crystal & symmetry & method & estimated band gap [eV] \\
\hline
Sr2TeSeO8 & P21/c & ML-DD-RSH-CAM with spin-orbit coupling & 6.86 \\
monoclinic Mg5Hg24TeSe30 & C2 & ML-HSEsol & 0.23 \\
orthorhombic SrCaZnTe3 & Pnma & ML-evGW0 & 2.90 \\
Ba2In2O7 & Imma & ML-DFT-HSE06 & 2.12 \\
orthorhombic RbCl3 & Pnma & ML-HSE06+D3 & 4.08 \\
monoclinic TlZnNpSe3 & P2/c & ML-DFT-HSE06 & 1.83 \\
monoclinic Li4SnRuO6 & C2 & ML-DD-RSH-CAM with spin-orbit coupling & 2.96 \\
KBi(AlO3)2 & R-3 & ML-HSE06+D3 & 3.87 \\
hexagonal Ag4Ni3Sb2O10 & P6122 & ML-DFT-HSE06 & 1.86 \\
monoclinic Nb3V3O14F2 & C2 & ML-DFT-HSE06 & 3.26 \\
monoclinic Na6Mn2V4O15 & P2/c & ML-DFT-HSE06 & 3.03 \\
tetragonal K9GaN4 & I4/mcm & ML-DFT-HSE06 & 0.75 \\
Sr3Sb2S6 & Cmcm & ML-DFT-HSE06 & 1.26 \\
Ag4P3Se4 & P-1 & ML-GW (G0W0@r²SCAN) & 1.80 \\
monoclinic La4Sn2Ge & C2/m & ML-DFT-HSE06 & 0.00 \\
triclinic K3BaLaSnSb4 & P1 & ML-DFT-HSE06 & 0.92 \\
orthorhombic Na2RbVTe3Se & Pmn21 & ML-DFT-HSE06 & 1.44 \\
trigonal SrPtCl6 & P32 & ML-DFT-HSE06 & 3.23 \\
rhombohedral YZn3Sb3 & R-3 & ML-HSEsol & 0.39 \\
AgTaGa2Te2Se2 & C2 & ML-DFT-HSE06 & 1.37 \\
monoclinic Ca8Ac15YO32 & Pm & ML-DFT-HSE06 & 4.56 \\
RbAgNpS3 & Cmcm & ML-DFT-HSE06 & 2.06 \\
triclinic ZnCd3Ge2Se2 & P-1 & ML-DFT-HSE06 & 0.24 \\
triclinic GdTiH20Br8NCl8 & P-1 & ML-DFT-HSE06 & 3.08 \\